Neural-network predictions for real and hypothetical materials (not first-principles results)

With ML-r2SCAN+rVV10, we obtain for the Ru (0001)/single-layer Bi2Te3 contact an energy per unit area to separate the interface into unrelaxed slabs of 1.9 J/m². Calculations on the TaC (100)/single-layer HfSe2 contact with ML-r2SCAN+rVV10 yield an energy per unit area to separate the interface into unrelaxed slabs of 0.9 J/m². With ML-r2SCAN+rVV10, we obtain for the HfN (100)/single-layer α-In2Se3 (tetrahedral In down) contact an energy per unit area to separate the interface into unrelaxed slabs of 2.1 J/m². Calculations on the Pd (100)/single-layer Bi2Te3 contact with ML-r2SCAN+rVV10 yield an energy per unit area to separate the interface into unrelaxed slabs of 2.4 J/m². Calculations on the Ni (100)/single-layer Bi2Te3 contact with ML-r2SCAN+rVV10 yield an energy per unit area to separate the interface into unrelaxed slabs of 2.8 J/m². With ML-r2SCAN+rVV10, we obtain for the Ir (111)/single-layer InSe contact an energy per unit area to separate the interface into unrelaxed slabs of 0.9 J/m². With ML-r2SCAN+rVV10, we obtain for the TaN (110)/single-layer SnS contact an energy per unit area to separate the interface into unrelaxed slabs of 3.9 J/m². With ML-r2SCAN+rVV10, we obtain for the TiSe2/single-layer GeS contact an energy per unit area to separate the interface into unrelaxed slabs of 0.3 J/m². Calculations on the Td-MoTe2/single-layer MoSSe (S side down) contact with ML-r2SCAN+rVV10 yield an energy per unit area to separate the interface into unrelaxed slabs of 0.3 J/m². Calculations on the AuAl2 (111)/single-layer GaS contact with ML-r2SCAN+rVV10 yield an energy per unit area to separate the interface into unrelaxed slabs of 0.3 J/m². With ML-r2SCAN+rVV10, we obtain for the As (0001)/single-layer BiOI contact an energy per unit area to separate the interface into unrelaxed slabs of 0.2 J/m². With ML-r2SCAN+rVV10, we obtain for the MoSi2 (110)/single-layer arsenene contact an energy per unit area to separate the interface into unrelaxed slabs of 1.4 J/m². With ML-r2SCAN+rVV10, we obtain for monolayer ZrSe2 on Zn(0001) an energy per unit area to separate the interface into unrelaxed slabs of 0.6 J/m². With ML-r2SCAN+rVV10, we obtain for the Ag (111)/single-layer SnSe2 contact an energy per unit area to separate the interface into unrelaxed slabs of 1.0 J/m². With ML-r2SCAN+rVV10, we obtain for the TiN (100)/single-layer HfSe2 contact an energy per unit area to separate the interface into unrelaxed slabs of 0.9 J/m². Calculations on the Pb (110)/single-layer MoSSe (S side down) contact with ML-r2SCAN+rVV10 yield an energy per unit area to separate the interface into unrelaxed slabs of 0.5 J/m².